Compound & Space group & Theory & Static ε$_{r}$ \\
\hline
CsNbO$_{3}$ & Cc & ML-r²SCAN & 31 \\
BaYCuSe3 & Cmcm & ML-r²SCAN+rVV10 & 14 \\
SrEuMgH$_{2}$Br$_{2}$O$_{3}$ & I$\bar{4}$ & ML-r²SCAN and HSE06 & 10 \\
NaLa$_{3}$Ti$_{2}$O$_{9}$ & P2$_{1}$/c & ML-r²SCANh & 34 \\
Sr$_{5}$As$_{2}$S$_{2}$ & P$\bar{4}$m2 & ML-r²SCAN and PBEsol+U & 15 \\
Mg2Al4Cu5O12 & Pna21 & ML-r²SCAN+U, with HSE06's ε∞ & 12 \\
CsNaSi$_{2}$O$_{5}$ & P2$_{1}$/c & ML-r²SCAN & 6.3 \\
Ba(B$_{3}$)$_{2}$ & Fddd & ML-r²SCANh & 12 \\